ScHfZn6 (Amm2); ML-DFT-r2SCAN; Poisson ratio: 0.330
Cd2ZnSe3 (Imm2), H in an interstitial position, in the growth that favours it most; ML-r²SCAN+rVV10 with HSE06 band edges (remark: further charges may be stable); E_f(q = +1, EF = E_VBM): 0.70 eV
CaBe2P2 (P-3m1), S on P's site; ML-r²SCAN with HSE06 band edges (remark: further charges may be stable); (0/1+) donor level below the conduction band: 0.00 eV
magnesium selenide (F-43m); ML-r²SCAN+SOC; spin-orbit-induced spin splitting in the conduction band: 0.0 meV
RbLiNb2O4 (P-3m1); ML-r²SCAN+SOC; SOC-induced valence-band spin splitting: 0.00 meV
La3Mg6Nb6Ag10Sn6 (I4mm); ML-DFT-r2SCAN; wavelength at the reflectance minimum: 536 nm
Ac2O2Se (P-3m1), at 300 K; ML-DFT-r2SCAN; phonon frequency at which cumulative κ_lat reaches 50% of the total: 57.0 1/cm
KLaSnSe4 (P2_1); ML-r²SCAN+rVV10 and r²SCAN; largest piezoelectric shear constant d: 15.6 pC/N